Surrogate-model predictions

estimated r2SCAN gives vacancy-assisted diffusion of substitutional silicon on tantalum sites in rock-salt TaC (#225) a migration barrier of 4.67 eV. ML-predicted HSE06 gives migration of the nitrogen interstitial in rock-salt MgO (#225) (charge state +3) a migration barrier of 1.37 eV. ML-predicted r2SCAN predicts that migration of the indium interstitial in tetragonal ZrO₂ (#137) (charge state +3) has a migration barrier of 2.1 eV. ML-predicted HSE06 predicts that C migration by the interstitial mechanism in Al2O3 (C2/m) (θ-phase, charge +2) has a migration barrier of 1.18 eV. estimated r2SCAN gives vacancy-assisted diffusion of substitutional sulfur on silicon sites in 4H-SiC (#186) (charge state +2) a migration barrier of 6.01 eV. ML-HSE06 predicts that migration of the nitrogen interstitial in cuprite Cu₂O (#224) (charge state +3) has a migration barrier of 0.88 eV. estimated r2SCAN gives migration of the strontium interstitial in rhombohedral TaLiO₃ (#161) (charge state +2) a migration barrier of 1.99 eV. ML-HSE06 gives vacancy-assisted diffusion of substitutional strontium on gallium sites in β-Ga₂O₃ (#12) (charge state -4) a migration barrier of 2.37 eV. estimated HSE06 predicts that migration of the tin interstitial in zinc-blende ZnS (#216) (charge state 0) has a migration barrier of 0.74 eV. surrogate r2SCAN gives Si migration by the vacancy mechanism in TiO2 (I41/amd) (anatase, on O's site, paired with a vacancy of O, charge 0) a migration barrier of 2.3 eV. estimated r2SCAN predicts that migration of the niobium interstitial in diamond-cubic Ge (#227) (charge state +1) has a migration barrier of 1.35 eV. ML-HSE06 predicts that Fe migration by the vacancy mechanism in BeO (P63mc) (wurtzite, on Be's site, paired with a vacancy of Be, charge -2) has a migration barrier of 2.12 eV. surrogate r2SCAN gives migration of the boron interstitial in monoclinic HfO₂ (#14) (charge state +1) a migration barrier of 1.45 eV. ML-estimated r2SCAN gives migration of the palladium interstitial in zinc-blende ZnSe (#216) (charge state +2) a migration barrier of 0.65 eV. ML-HSE06 predicts that P migration by the vacancy mechanism in GaN (P63mc) (wurtzite, on Ga's site, paired with a vacancy of Ga, charge -1) has a migration barrier of 3.63 eV. ML-predicted r2SCAN gives H migration by the interstitial mechanism in ZnTe (F-43m) (zinc-blende, charge +1) a migration barrier of 0.51 eV. surrogate r2SCAN predicts that migration of the phosphorus interstitial in α-quartz GeO₂ (#152) (charge state +1) has a migration barrier of 1.37 eV.